Machine-learning estimates, not calculations

Migration of the C interstitial in hexagonal La2O3 (charge state 0) was studied in surrogate r²SCAN, where its migration barrier equals 1.6 eV. W migration by the interstitial mechanism in MoS2 (P63/mmc) (bulk 2H, charge 0) was studied in estimated HSE06, where its migration barrier equals 1.55 eV. Migration of the As interstitial in cuprite Cu2O (charge state +3) was studied in ML-predicted r²SCAN, where its migration barrier equals 0.94 eV. Within ML-HSE06, Cl migration by the vacancy mechanism in MgO (Fm-3m) (rock-salt, on O's site, paired with a vacancy of O, charge +1) is found to have a migration barrier of 4.86 eV. Within ML-estimated r²SCAN, migration of the S interstitial in zinc blende ZnTe (charge state +2) is found to have a migration barrier of 0.93 eV. Within estimated HSE06, migration of the Cr interstitial in garnet Y3Al5O12 (charge state +3) is found to have a migration barrier of 1.21 eV. Vacancy-mediated Re diffusion on the Ga sublattice in zinc blende GaSb (charge state -2) was studied in surrogate r²SCAN, where its migration barrier equals 1.84 eV. Migration of the Pt interstitial in zinc blende CdTe (charge state +2) was studied in ML-r²SCAN, where its migration barrier equals 0.78 eV.